Values estimated by a neural network for possibly hypothetical materials

According to ML-DFT-r2SCAN, Ni4GeTe2 (space group R-3m) has a rms Fermi velocity of 4.6 ×10⁵ m/s.
At the ML-DFT-r2SCAN level, Ca3In2Mn4 (space group C2/m) shows a rms Fermi velocity of 2.7 ×10⁵ m/s.
According to ML-r2SCAN+rVV10, Sn6Cr2PS (space group P2_1/c, No. 14) has a rms Fermi velocity of 3.6 ×10⁵ m/s.
According to ML-DFT-r2SCAN, Ca18Al3ZnGe2 (space group I4/mmm, No. 139) has a rms Fermi velocity of 2.7 ×10⁵ m/s.
According to ML-DFT-r2SCAN, Cr5Ir6Ge (space group Immm, No. 71) has a rms Fermi velocity of 2.4 ×10⁵ m/s.
According to ML-r2SCAN+rVV10, Au2Bi3 (space group P2_1/m, No. 11) has a rms Fermi velocity of 8 ×10⁵ m/s.
At the ML-DFT-r2SCAN level, AgCu3Se2 (space group C2/m, No. 12) shows a rms Fermi velocity of 3.2 ×10⁵ m/s.
At the ML-DFT-r2SCAN level, ZrV5Ga6 (space group Cmmm, No. 65) shows a rms Fermi velocity of 3.9 ×10⁵ m/s.
According to ML-DFT-r2SCAN, Ir6PtZn2 (space group Cmce, No. 64) has a rms Fermi velocity of 3.2 ×10⁵ m/s.
At the ML-DFT-r2SCAN level, Au6In5 (space group Cmmm, No. 65) shows a rms Fermi velocity of 10 ×10⁵ m/s.
According to ML-DFT-r2SCAN, Ta3Sc2S6 (space group P63/mcm) has a rms Fermi velocity of 2.8 ×10⁵ m/s.
At the ML-DFT-r2SCAN level, Sr2Zn16Ni2Ir3Pd3 (space group C2/c, No. 15) shows a rms Fermi velocity of 4.7 ×10⁵ m/s.